Machine-learning estimates for real and hypothetical materials (not simulated directly).

ML-r²SCAN+rVV10 predicts that In8Al14Sb3As19 in R-3m has a cohesive energy of 3.60 eV/atom.
ML-r2SCAN meta-GGA gives Nd3Y3Ge4Bi2 in P3m1 a cohesive energy of 4.76 eV/atom.
ML-r²SCAN+rVV10 gives Cu3WSe4 in P-43m a cohesive energy of 4.20 eV/atom.
ML-r2SCAN meta-GGA gives AlRu5W2B2 in P4/mbm a cohesive energy of 6.81 eV/atom.
ML-r2SCAN meta-GGA predicts that NbCaF7 in P2_1/m has a cohesive energy of 5.36 eV/atom.
ML-r2SCAN meta-GGA gives ordered MgGa2.5Al0.5 in Pbam a cohesive energy of 2.69 eV/atom.
ML-r2SCAN meta-GGA predicts that Ga4Cu7Sr3 in Imm2 has a cohesive energy of 3.37 eV/atom.
ML-r2SCAN meta-GGA gives ZrThNb3BS4 in P2_1/m a cohesive energy of 6.28 eV/atom.
ML-r2SCAN meta-GGA gives Y2Pd5Rh5 in P-1 a cohesive energy of 5.11 eV/atom.
ML-r2SCAN meta-GGA predicts that Au8Pd4Ga6Al3Zr3 in R-3m has a cohesive energy of 4.21 eV/atom.
ML-r2SCAN meta-GGA predicts that Ta12Zr in I4/mmm has a cohesive energy of 7.74 eV/atom.
ML-r2SCAN meta-GGA gives InHgKS3 in I-42d a cohesive energy of 2.90 eV/atom.
ML-r²SCAN+rVV10 gives B2H10Cl2N2Pt in P4/mnc a cohesive energy of 3.64 eV/atom.
ML-r2SCAN meta-GGA predicts that Te2BeP2 in Cmc2_1 has a cohesive energy of 3.13 eV/atom.
ML-r2SCAN meta-GGA predicts that ScN3O9 in Cc has a cohesive energy of 4.31 eV/atom.
ML-r2SCAN meta-GGA predicts that V3Se5 in P-1 has a cohesive energy of 4.27 eV/atom.